1. amorphous SiO2/HfO2 with an oxide layer of 50% B and 50% Eu: ML-DFT-r2SCAN (remark: a learned potential made the glass; this method failed a lab check; the HfO2 is largely crystalline) ΔV_th -0.340 V